Surrogate-model predictions

Q: What does estimated hybrid DFT (HSE06) give for a Be–S defect pair ($\mathrm{Be_{i}}$–$\mathrm{S_{O}}$) in polar orthorhombic hafnium dioxide in Pca2$_{1}$, No. 29 (remark: shallow levels aren't counted)?
A: The transition level above valence band (+6/+4) is 1.08 eV.

Q: What does ML-estimated hybrid DFT (HSE06) give for an O–Fe defect pair ($\mathrm{O_{i}}$–$\mathrm{Fe_{i}}$) in alpha-quartz silicon(IV) oxide in P3$_{2}$21, No. 154 (remark: shallow levels aren't counted)?
A: The transition level above valence band (+2/+1) is 0.57 eV.

Q: What does ML-hybrid DFT (HSE06) give for a N–Mg defect pair ($\mathrm{N_{O}}$–$\mathrm{Mg_{Zn}}$) in wurtzite zinc monoxide (remark: shallow levels aren't counted)?
A: The transition level above valence band (0/-1) is 1.56 eV.